Surrogate-model predictions

surrogate HSE06 run on wurtzite AlN, nearest-neighbour pair of Na substituting for Al and one C atom in place of a host N atom finished: binding energy of the pair in charge state +2 = 3.8 eV
estimated HSE06 run on Si2N2O (Cmc21), Zr on Si's site next to interstitial F (remark: shallow levels aren't counted) finished: energy of the -1/-3 transition below the conduction band bottom = 0.51 eV
ML-estimated HSE06 run on zinc-blende CdTe, complex of an extra, interstitial Cu atom and a Li atom at an interstitial site (remark: shallow levels aren't counted) finished: transition level above valence band (+2/0) = 1.45 eV
ML-HSE06 run on SiC, substitutional As on the Si sublattice diffusing with a Si vacancy carrying total charge +2, 4H finished: migration barrier = 5.95 eV
surrogate HSE06 run on α-CaF2, Ge_Ca-Cl_i complex (remark: shallow levels aren't counted) finished: transition level above valence band (+3/+2) = 1.52 eV
surrogate HSE06 run on monoclinic Ga2O3, Mn_i interstitial beside a Ga atom occupying an O site (remark: shallow levels aren't counted) finished: transition level above valence band (+1/0) = 3.15 eV
ML-estimated r2SCAN run on germanium, interstitial K atoms, q = +1 finished: migration barrier = 1.32 eV
ML-predicted r2SCAN run on MgO (Fm-3m), interstitially diffusing Fe with charge +1, rock-salt finished: hopping barrier for long-range diffusion = 0.23 eV